Neural-network predictions for real and hypothetical materials

crystal, space group, functional, shear modulus [GPa]
rhombohedral YInMoO₆, R3c, ML-r2SCAN+U, 52
Mg3HgS4, P-43m, ML-r2SCAN+rVV10, 18
trigonal AgIrSbO₆, P3̄1c, ML-DFT (r2SCAN), 32
trigonal Nb₄Fe₇Sn, P3̄m1, ML-DFT (PBEsol), 89